At the ML-r2SCAN+U level, the (110) facet of Ni2Mn3O8 (#31) (from the bulk band edges) shows an IP of 7.2 eV.

At the ML-r2SCAN+rVV10 level, the (001) facet of ZrCr2O8 (#12) (from the bulk band edges) shows an IP of 8.9 eV.

According to ML-hybrid DFT (HSE06), the (10-1) facet of AgAl9P4Se8 (#5) (from the bulk band edges) has an IP of 6.0 eV.

According to ML-hybrid DFT (HSE06), the (001) facet of MoPBiO6 (#60) (from the bulk band edges) has an IP of 7.1 eV.